Crystal  Symmetry  Method  High-frequency dielectric constant
CaSb5S7F3  Cmc21  ML-hybrid DFT (HSE06)  7.70
As2 Be2 O7  Cmmm  ML-PBEsol+U  4.07
SrYAlTiO6  P42/n  ML-DFT (r2SCAN)  4.58
Cd1 Ge1 In2 Li4 S6 Te2  P2  ML-DFT (r2SCAN)  5.35
Ge1 Li2 N2  C2/c  ML-DFT (r2SCAN)  4.42
Al2 Ba1 N4 O4 Ru3  Cmc21  ML-hybrid DFT (HSE06)  7.36
Ba2ZrON2  P4/nmm  ML-hybrid DFT (HSE06)  5.48
As1 Cr1 La2 O6  C2/m  ML-r²SCAN+U and HSE06  4.88
KCaBO3  C2/c  ML-hybrid DFT (HSE06)  2.64
Ag1 Au1 Ba2 O4  P4/mmm  ML-hybrid DFT (HSE06)  4.94
LiIn2Ti2NbO10  Amm2  ML-DFT (r2SCAN)  4.64
O1 S1 Sr3 Te1  Aea2  ML-hybrid DFT (HSE06)  4.48